Estimates from a network trained on simulations for known or invented materials (not first-principles results):

Task: estimate the ML-r2SCAN result for the (11-1) surface of AgYSi2O6 (space group C2/c) (from the bulk band edges).
Answer: ionization potential (IP) 6.46 eV

Q: What does ML-HSE06 give for the (1 1 0) surface plane of CrTiTaO6 (chromium titanium tantalum oxide) (space group No. 102) (from the bulk band edges)?
A: The ionization potential (IP) is 8.22 eV.

Task: estimate the ML-HSE06 result for the (1 1 1) surface plane of BaCdCrCl7 (barium cadmium chromium chloride) (space group No. 13) (from the bulk band edges).
Answer: ionization potential (IP) 8.26 eV

Q: What does ML-r2SCAN give for the (0 0 1) surface plane of Mg3BeS4 (magnesium beryllium sulfide) (space group No. 121) (from the bulk band edges)?
A: The ionization potential (IP) is 6.72 eV.

Task: estimate the ML-HSE06 result for InAsO4(1 1 1) surface (space group No. 63) (from the bulk band edges).
Answer: ionization potential (IP) 9.04 eV

Task: estimate the ML-r2SCAN+U result for the (0 0 1) surface plane of MgTi2O5 (magnesium titanium oxide) (space group No. 63) (from the bulk band edges).
Answer: ionization potential (IP) 6.52 eV

Task: estimate the ML-r2SCAN+rVV10 result for SnSO4(0 1 1) surface (space group No. 2) (from the bulk band edges).
Answer: ionization potential (IP) 6.15 eV

Task: estimate the ML-HSE06 result for the (1 1 -2) surface plane of WO3 (tungsten oxide) (space group No. 7) (from the bulk band edges).
Answer: ionization potential (IP) 9.59 eV

Task: estimate the ML-r2SCAN result for the (10-11) surface plane of MnIn2HfO6 (manganese indium hafnium oxide) (space group No. 146) (from the bulk band edges).
Answer: ionization potential (IP) 5.42 eV

Q: What does ML-r2SCAN+rVV10 give for the (0 0 1) surface plane of Rb2Se5 (rubidium selenide) (space group No. 19) (from the bulk band edges)?
A: The ionization potential (IP) is 4.35 eV.

Task: estimate the ML-HSE06 result for the (0 1 0) surface plane of Ca3Sn2S7 (calcium tin sulfide) (space group No. 55) (from the bulk band edges).
Answer: ionization potential (IP) 5.96 eV

Q: What does ML-r2SCAN give for the (0 1 1) surface plane of Ag2Cr2O7 (silver chromium oxide) (space group No. 2) (from the bulk band edges)?
A: The ionization potential (IP) is 6.96 eV.

Task: estimate the ML-r2SCAN result for Pr2S2Se(01-12) surface (space group No. 164) (from the bulk band edges) (remark: 4f levels left out).
Answer: ionization potential (IP) 5.42 eV

Q: What does ML-r2SCAN give for Mg2NbO3N(0 0 1) surface (space group No. 63) (from the bulk band edges)?
A: The ionization potential (IP) is 5.91 eV.

Q: What does ML-r2SCAN+U+rVV10 give for Fe2O3(OH)2(0 0 1) surface (space group No. 12) (from the bulk band edges)?
A: The ionization potential (IP) is 6.57 eV.

Task: estimate the ML-HSE06 result for the (1 0 0) surface plane of Sr2V2O7 (strontium vanadium oxide) (space group No. 2) (from the bulk band edges).
Answer: ionization potential (IP) 8.11 eV

Task: estimate the ML-HSE06 result for AuSbO4(1 1 -1) surface (space group No. 15) (from the bulk band edges).
Answer: ionization potential (IP) 8.48 eV

Q: What does ML-r2SCAN give for the (1 0 0) surface plane of Sc4AlN5 (scandium aluminum nitride) (space group No. 36) (from the bulk band edges)?
A: The ionization potential (IP) is 3.96 eV.

Task: estimate the ML-HSE06 result for the (010) surface of KSmW2S8 (space group C2/m) (from the bulk band edges) (remark: 4f levels left out).
Answer: ionization potential (IP) 6.50 eV

Task: estimate the ML-r2SCAN result for the (11-1) surface of Sr2Ta2O7(O2) (space group C2/c) (from the bulk band edges).
Answer: ionization potential (IP) 5.84 eV

Task: estimate the ML-HSE06 result for Ca16IrSi7O32(0 1 0) surface (space group No. 8) (from the bulk band edges).
Answer: ionization potential (IP) 4.74 eV

Task: estimate the ML-r2SCAN result for the (001) surface of K4Tl2Cu3F12 (space group I4/mmm) (from the bulk band edges).
Answer: ionization potential (IP) 4.78 eV

Q: What does ML-r2SCAN+rVV10 give for the (10-10) surface of SrCa2As2 (space group P-3m1) (from the bulk band edges)?
A: The ionization potential (IP) is 3.21 eV.

Task: estimate the ML-HSE06 result for K2PS5(0 0 1) surface (space group No. 2) (from the bulk band edges).
Answer: ionization potential (IP) 5.32 eV

Q: What does ML-r2SCAN give for PdSe2O7(1 0 0) surface (space group No. 14) (from the bulk band edges)?
A: The ionization potential (IP) is 8.08 eV.

Q: What does ML-HSE06 give for the (1 1 1) surface plane of BaCaMnS3 (barium calcium manganese sulfide) (space group No. 62) (from the bulk band edges)?
A: The ionization potential (IP) is 4.95 eV.

Task: estimate the ML-HSE06 result for Mg2SiO5(1 1 0) surface (space group No. 44) (from the bulk band edges).
Answer: ionization potential (IP) 7.65 eV

Task: estimate the ML-HSE06 result for the (0 1 0) surface plane of K3La2PuS6 (potassium lanthanum plutonium sulfide) (space group No. 12) (from the bulk band edges).
Answer: ionization potential (IP) 4.57 eV

Task: estimate the ML-r2SCAN+rVV10 result for C12H12O7(1 1 -2) surface (space group No. 2) (from the bulk band edges).
Answer: ionization potential (IP) 6.10 eV

Task: estimate the ML-HSE06 result for TaON(1 0 0) surface (space group No. 14) (from the bulk band edges).
Answer: ionization potential (IP) 7.92 eV

Task: estimate the ML-HSE06 result for the (130) surface of ZnB4O7 (space group Cmcm) (from the bulk band edges).
Answer: ionization potential (IP) 8.62 eV

Task: estimate the ML-HSE06 result for the (10-10) surface of CdBe2·6H2O (space group P321) (from the bulk band edges).
Answer: ionization potential (IP) 7.18 eV